Estimated by a model fitted to DFT

We ran ML-r²SCAN+rVV10 on Ba(110)/B-ended AlB2(0001) (remark: this method has passed no lab check, and failed one on pairs that react) and found that its interfacial work of separation is 2.51 J/m2.
When CaCd2Sb2(0001) (P-3m1) with a RbYS2(0001) (R-3m) overlayer is calculated with ML-r²SCAN+rVV10, the interfacial work of separation is 0.24 J/m2.
We ran ML-r²SCAN+rVV10 on Pd(111) (Fm-3m) with an YCu5(11-21) (P6/mmm) overlayer and found that its interfacial work of separation is 4.12 J/m2.
When C2/m Nb2Se(001) on P21/m TiS3(001) is calculated with ML-r²SCAN+rVV10 (remark: this method failed a lab check: work of separation), the interfacial work of separation is 0.98 J/m2.